Estimated by a model fitted to DFT

Task: estimate the estimated r²SCAN+rVV10 result for Ruddlesden-Popper Ca3Ti2O7(100)/tetragonal ZnGeP2(100).
Answer: ideal work of separation (W_sep) 1.09 J/m^2

Q: What does estimated r²SCAN+rVV10 give for trigonal Ag2BaS2(0001)/PbFCl-type BaHBr(001)?
A: The ideal work of separation (W_sep) is 0.37 J/m^2.

Q: What does estimated r²SCAN+rVV10 give for hexagonal WN(10-10)/tetragonal MoSi2(101)?
A: The ideal work of separation (W_sep) is 2.06 J/m^2.

Q: What does estimated r²SCAN+rVV10 give for Fd-3m HfW2(111) on R-3m Bi(0001)?
A: The ideal work of separation (W_sep) is 2.64 J/m^2.

Task: estimate the estimated r²SCAN+rVV10 result for fcc Au(111)/β′-TaRu(110).
Answer: ideal work of separation (W_sep) 3.47 J/m^2

Q: What does estimated r²SCAN+rVV10 give for cubic CoGa(110)/cubic LaCd(110)?
A: The ideal work of separation (W_sep) is 2.57 J/m^2.

Task: estimate the estimated r²SCAN+rVV10 result for face-centered cubic Ni(100)/cubic PdCu3(100).
Answer: ideal work of separation (W_sep) 3.72 J/m^2

Q: What does estimated r²SCAN+rVV10 give for cubic TiN(100)/orthorhombic Pd3S(001)?
A: The ideal work of separation (W_sep) is 1.77 J/m^2.

Q: What does estimated r²SCAN+rVV10 give for B2 TiTc(111)/hexagonal AuSn(10-10)?
A: The ideal work of separation (W_sep) is 3.24 J/m^2.

Task: estimate the estimated r²SCAN+rVV10 result for monoclinic Pt3Si(11-1)/orthorhombic Ca2SnO4(010) (remark: this method failed a lab check: work of separation).
Answer: ideal work of separation (W_sep) 2.11 J/m^2

Task: estimate the estimated r²SCAN+rVV10 result for P4/nmm BaHCl(001) on Fm-3m Rb2O(100).
Answer: ideal work of separation (W_sep) 0.2 J/m^2

Q: What does estimated r²SCAN+rVV10 give for rhombohedral TlSbTe2(0001)/orthorhombic Pb2OClF(111)?
A: The ideal work of separation (W_sep) is 0.29 J/m^2.